Task: estimate the ML-DFT-r2SCAN result for glassy Se$_{0.45}$Ta$_{0.38}$Ge$_{0.17}$ (remark: a learned potential made the glass).
Answer: total dielectric constant (electronic + ionic) 17.4

Task: estimate the ML-DFT-r2SCAN result for glassy Ta$_{0.85}$Ti$_{0.09}$Nb$_{0.06}$O$_x$ (remark: a learned potential made the glass).
Answer: total dielectric constant (electronic + ionic) 20.2

Task: estimate the ML-DFT-r2SCAN result for amorphous Si94Nb6 oxynitride with 62% N (remark: a learned potential made the glass).
Answer: total dielectric constant (electronic + ionic) 7.7

Task: estimate the ML-DFT-r2SCAN result for glassy boron hafnium silicon oxynitride (B$_{0.61}$Hf$_{0.21}$Si$_{0.18}$O$_{1.547}$N$_{0.099}$) (remark: a learned potential made the glass).
Answer: total dielectric constant (electronic + ionic) 6.15